{"formula": "SrSiSe₂(100) slab", "sg": "P2₁/c", "xc": "ML-r²SCAN", "filled surface-state position with respect to the VB maximum [eV]": 0.164}
{"formula": "calcium pyroantimonate(100) slab", "sg": "P2₁", "xc": "ML-r²SCAN", "filled surface-state position with respect to the VB maximum [eV]": 0.531}
{"formula": "lanthanum yttrium oxide(101̄0) slab", "sg": "P6₃cm", "xc": "ML-r²SCAN", "filled surface-state position with respect to the VB maximum [eV]": 0.225}
{"formula": "Li₂Sr₃Sc₂O₅S₂(101) slab", "sg": "I4/mmm", "xc": "ML-r²SCAN", "filled surface-state position with respect to the VB maximum [eV]": 0.280}
{"formula": "H20RhC18N18", "sg": "P-1", "case": "(111) surface", "xc": "ML-r2SCAN+rVV10", "filled surface-state position with respect to the VB maximum [eV]": 0.148}
{"formula": "Ba₂GeF₈(110) slab", "sg": "C2/m", "xc": "ML-r²SCAN", "filled surface-state position with respect to the VB maximum [eV]": 0.259}
{"formula": "Ba₂TeO(101̄1) slab", "sg": "R3̄m", "xc": "ML-r2SCAN+rVV10", "filled surface-state position with respect to the VB maximum [eV]": 0.350}
{"formula": "Ta2VO7", "sg": "C2/c", "case": "(11-2) surface", "xc": "ML-r2SCAN+U", "filled surface-state position with respect to the VB maximum [eV]": 0.410}
{"formula": "RbTaGe₂Se₇(010) slab", "sg": "Pc", "xc": "ML-r2SCAN+U", "filled surface-state position with respect to the VB maximum [eV]": 0.303}
{"formula": "Bi₆TeO₁₂(415̄0) slab", "sg": "R3̄", "xc": "ML-r²SCAN", "filled surface-state position with respect to the VB maximum [eV]": 0.334}
{"formula": "Ge2SiO6", "sg": "C2/c", "case": "(100) surface", "xc": "ML-r²SCAN", "filled surface-state position with respect to the VB maximum [eV]": 0.350}
{"formula": "barium aluminum sulfide Ba₂AlS₄", "sg": "P1̄", "case": "(122̄) surface plane", "xc": "ML-r2SCAN+rVV10", "filled surface-state position with respect to the VB maximum [eV]": 0.318}
{"formula": "Ca7Zr(BO3)6", "sg": "R-3", "case": "(11-20) surface", "xc": "ML-r²SCAN", "filled surface-state position with respect to the VB maximum [eV]": 0.341}
{"formula": "GaSbSe₃(110) slab", "sg": "I4̄", "xc": "ML-r2SCAN+rVV10", "filled surface-state position with respect to the VB maximum [eV]": 0.134}
{"formula": "Ca2GeO4", "sg": "Pnma", "case": "(121) surface", "xc": "ML-r²SCAN", "filled surface-state position with respect to the VB maximum [eV]": 0.69}
{"formula": "lanthanum silver oxide LaAgO₂", "sg": "R3̄m", "case": "(011̄5) surface plane", "xc": "ML-r²SCAN", "filled surface-state position with respect to the VB maximum [eV]": 0.310}